Estimates, from a fitted model

# ML-estimated Debye temperature [K]; ML-estimated bulk modulus B [GPa]; ML-estimated melting temperature [kelvins]; ML-estimated highest optical mode frequency [wavenumbers]; ML-estimated heat of formation [eV/atom]
Mn2.66Rh4.8Ir0.2B2 (P4/mbm): 359 214 1700 501 -0.41
MgGeP2: 400 71 1300 404 -0.41
P0.85As0.15: 291 27.9 880 473 -0.03
Pt0.2Ag0.8: 239 135 1300 177 -0.02
V7Zr3: 237 126 1700 288 -0.06
RbEu(CoAs)4: 236 46.9 1400 298 -0.54
Eu3Y6Sb5: 224 54 2000 176 -1.13
BaMn2Ce2O8: 411 132 1900 687 -3.05